Machine-learned estimates follow: all values approximate what the named method would give, and none is a calculation or measurement. Some random noise has been added.

If ML-r2SCAN is used for an overlayer of NiAl(110) on MoC(10-10) (tungsten carbide structure) with C at a dose of 5.4e14 cm^-2 at the buried interface (remark: not checked against measurements), the resulting work of separation (relaxed, with the impurity staying on whichever surface gives the lower energy) is 1.6 J/m².
For the complex binding energy (sum of the two neutral formation energies minus that of the neutral pair) of GaN (P63mc) containing interstitial O and the O_i defect as nearest neighbours, ML-HSE06 yields about 1.1 eV.
Our ML-r2SCAN estimate of the segregation energy (dopant energy at the best interface site minus that inside the semiconductor) for interstitial vanadium at an interface site in the Hf (hcp)/Si(110) stack (remark: an idealized interface) is about -3.05 eV.
For a complex of Ni substituting for Hf and the Fe-on-Hf substitution at nearest-neighbour separation in HfSiO4 (I41/amd), the neutral binding energy (referenced to the two isolated neutral defects, positive if pairing is favoured) expected from ML-HSE06 is 1.32 eV.
Modelling one Sc atom in an interstitial position at the boundary between Si(001) and a film of amorphous B0.9Hf0.1O1.55 (remark: an idealized interface; a learned potential made the glass) with ML-r2SCAN, one finds that the segregation energy per dopant atom is -2.99 eV.
Q: What is the ML-HSE06 neutral-pair binding energy (positive when the pair is more stable than its separate neutral parts) for the Br-on-As substitution directly beside a single Fe atom replacing Ga in In0.5Ga0.5As, with In and Ga in alternate (001) planes (the real alloy is mostly random)? A: about 0.0 eV.
The value we adopt for the ML-r2SCAN relaxed separation work of the Ca(111)/Al-ended Ti2AlC(0001) (211 MAX structure) junction incorporating C impurities at 2.1e14 cm⁻² (remark: not checked against measurements) is about 1.80 J/m2.
Next is a layer of Al3Sc(111) on a substrate of HfC(001) (rock salt structure) with 4.7 atoms/nm² of C sandwiched between them (remark: this method has passed no lab check, and failed one on pairs that react), where ML-r2SCAN+rVV10 puts the work of separation (relaxed, with the impurity staying on whichever surface gives the lower energy) at about 2.56 J/m².
For Cu(111) on rock salt-type CaO(001) with 7.5 atoms/nm² of B trapped beneath the film (remark: this method failed a lab check: a work of adhesion's change between two substrates), the interfacial work of separation at the ML-r2SCAN+rVV10 level of theory is 2.3 J/m2.
Entry for silicon containing an interstitial Cr atom and Be on a host lattice site as nearest neighbours (remark: all defects neutral): ML-HSE06 pairwise binding energy = 2.5 eV.
